Estimated by a model fitted to DFT

crystal; space group; system; theory; remark; result
4H-SiC; P63mc; Ta on C's site next to interstitial Co; surrogate HSE06; shallow levels aren't counted; transition level below conduction band (+3/+2) 2.93 eV
beta-Si3N4; P63/m; Al_Si-Sr_Si pair; surrogate HSE06; shallow levels aren't counted; depth of the -1/-2 level below the CBM 3.61 eV
α-quartz SiO2; P3221; 1NN complex of the O interstitial with a single Se atom replacing O; ML-predicted HSE06; shallow levels aren't counted; CBM-referenced depth of ε(+1/0) 5.48 eV